ML estimates for known or invented materials (not first-principles results):

With ML-r2SCAN+U, with HSE06's ε∞, we obtain for monoclinic O15 Ti2 V8 in C2/c, monoclinic an ε(0) of 20.4.

With ML-r2SCAN meta-GGA, we obtain for NaLi3S2 in P21/m an ε(0) of 9.6.

With ML-r2SCAN+U and HSE06, we obtain for monoclinic As2 Co1 Se7 Sr1 in P21/c, monoclinic an ε(0) of 11.8.

With ML-r2SCAN meta-GGA, we obtain for tetragonal Cs2 K1 P1 S4 in I-42m, tetragonal an ε(0) of 6.7.

Calculations on monoclinic F10 Sn1 Te2 in C2/c, monoclinic with ML-r2SCAN and r2SCAN+rVV10 yield an ε(0) of 13.6.

With ML-r2SCAN+U and HSE06, we obtain for high-temperature clinopyroxene LiCrSi2O6 an ε(0) of 7.8.

With ML-r2SCAN+rVV10, we obtain for SiAsS in Pnna an ε(0) of 8.6.

Calculations on SnSiO3 in C2/m with ML-r2SCAN and r2SCAN+rVV10 yield an ε(0) of 14.0.

With ML-r2SCAN meta-GGA, we obtain for Sr3Ta2O8 in R-3m an ε(0) of 15.1.

With ML-r2SCAN meta-GGA, we obtain for orthorhombic Ge1 O16 Sn7 in Pnma, orthorhombic an ε(0) of 12.1.

Calculations on trigonal N5 O14 Tl3 in P31m, trigonal with ML-r2SCAN meta-GGA yield an ε(0) of 10.0.

With ML-r2SCAN meta-GGA, we obtain for monoclinic H1 O12 P4 Tb1 in P21/c, monoclinic an ε(0) of 5.96.

With ML-r2SCAN and r2SCAN+rVV10, we obtain for rhombohedral Sb3 Te6 Tm1 in R-3m, rhombohedral an ε(0) of 58.3.

Calculations on monoclinic Hg2 Mg2 Se3 Te1 in C2, monoclinic with ML-r2SCAN and r2SCAN+rVV10 yield an ε(0) of 12.4.

Calculations on K2WO4 in Fd-3m with ML-r2SCAN meta-GGA yield an ε(0) of 6.09.

Calculations on monoclinic Hf1 O3 Y1 in C2, monoclinic with ML-r2SCAN meta-GGA yield an ε(0) of 19.6.

With ML-r2SCAN meta-GGA, we obtain for tetragonal Hf1 La1 O7 Tm1 Zn2 in P4122, tetragonal an ε(0) of 19.4.

With ML-r2SCAN meta-GGA, we obtain for AsZn2InSe4 in I-42m an ε(0) of 13.2.

With ML-r2SCAN meta-GGA, we obtain for tetragonal Hf1 O12 Pb4 Ti3 in I4mm, tetragonal an ε(0) of 74.

Calculations on BaRaSeS in Fm-3m with ML-r2SCAN and r2SCAN+rVV10 yield an ε(0) of 12.3.

Calculations on Ca5Bi6O14 in Cmc21 with ML-r2SCAN meta-GGA yield an ε(0) of 21.4.

Calculations on tetragonal Ag2 Ga1 In1 S4 in I-4, tetragonal with ML-r2SCANh yield an ε(0) of 8.8.

With ML-HSE06 hybrid DFT, we obtain for orthorhombic La3 O7 Ta1 in C2221, orthorhombic an ε(0) of 27.7.

With ML-r2SCAN and r2SCAN+rVV10, we obtain for trigonal Ag3 Cs1 Fr3 Ge1 S5 in P31m, trigonal an ε(0) of 7.9.

Calculations on SrZnCdMoO6 in P21/c with ML-r2SCAN meta-GGA yield an ε(0) of 27.8.

With ML-r2SCAN meta-GGA, we obtain for orthorhombic B2 Ga1 Li1 O5 in Ima2, orthorhombic an ε(0) of 7.7.

With ML-r2SCAN+U and HSE06, we obtain for rhombohedral Mo2 O15 W3 in R3c, rhombohedral an ε(0) of 21.7.

Calculations on tetragonal Al4 Ba3 Cd9 F4 O16 in P422, tetragonal with ML-r2SCAN meta-GGA yield an ε(0) of 15.3.

Calculations on trigonal Fe1 Ga1 O6 W1 in P-31c, trigonal with ML-r2SCAN+U and HSE06 yield an ε(0) of 38.6.

With ML-r2SCAN and r2SCAN+rVV10, we obtain for CaBe2Sb2 in P-3m1 an ε(0) of 15.0.

Calculations on monoclinic C1 Hf1 O2 Sn1 in P21, monoclinic with ML-r2SCAN meta-GGA yield an ε(0) of 21.9.

With ML-r2SCANh, we obtain for triclinic Eu1 K1 Nb3 O14 V3 in P-1, triclinic an ε(0) of 28.6.